## SrCaSn(100) [Pnma] deposited on As2Te3(100) [C2/m]
ML-r2SCAN+rVV10 results
remark: this method failed a lab check
work of separation: 1.03 J/m²

## YGaO3/KNbO3 on KTa0.5Nb0.5O3(001)
an ML model of a dielectric-dependent hybrid+SOC results
remark: this method failed a lab check
electron barrier from the first layer into the second: -2.46 eV

## Ta2AlC(0001) [P6_3/mmc]/CoCr2O4(110) [Fd-3m] contact
ML-r2SCAN+rVV10 with HSE06 band edges results
remark: this method failed a lab check
electron barrier: 1.67 eV

## Ti2Al8Fe5Pt (I4/mmm)
ML-DFT-r2SCAN results
plasma frequency: 2.41 eV

## P6/mmm NbB2(0001) on P3221 SiO2(10-10)
ML-r2SCAN+rVV10 results
remark: this method failed a lab check
work of separation: 3.37 J/m²

## KLiZn2P2Se6 (I222)
ML-DFT-r2SCAN results
predicted band gap: 2.14 eV

## Tl3Si2O8Br (Pnma), at a temperature of 300 K
ML-DFT-r2SCAN results
isotopically pure lattice thermal conductivity: 1.19 W/(m K)

## amorphous SiSrON (31.6 at.% Si, 4.3 at.% Sr, 57 at.% O and 7 at.% N)
ML-DFT-r2SCAN results
remark: a learned potential made the glass
formation energy: -2.72 eV/atom

## amorphous titanium lanthanum zirconium oxide (La/(Ti+La+Zr) = 0.45, Zr/(Ti+La+Zr) = 0.08)
ML-r2SCAN with HSE06's shift results
remark: a learned potential made the glass; this method failed a lab check
predicted Tauc gap: 4.51 eV

## ScPt2 (I4/mmm)
ML-DFT-r2SCAN results
phonon-limited resistivity at 300 K: 8.3 μΩ cm

## CaGaSiH (P3m1)
ML-DFT-r2SCAN results
energy of formation: -0.47 eV/atom

## Heusler YPd2Sn(110) slab
an ML model of the study of adsorption in HSE06+D4 (starting from r2SCAN+rVV10's structures) results
adsorption energy of C by HSE06+D4: 2.80 eV